Machine-learning estimates for materials that may not exist (not calculations).

With ML-r²SCAN, we obtain for a-SiO2/(Gd,W)Ox/a-HfO2 (Gd:W = 50:50 in the interlayer) (remark: a learned potential made the glass; this method failed a lab check; the HfO2 is largely crystalline) a Vt shift of -0.25 V.
Calculations on a-SiO2/(Tc,In)Ox/a-HfO2 (Tc:In = 75:25 in the interlayer) with ML-r²SCAN (remark: a learned potential made the glass; this method failed a lab check; the HfO2 is largely crystalline) yield a Vt shift of -0.18 V.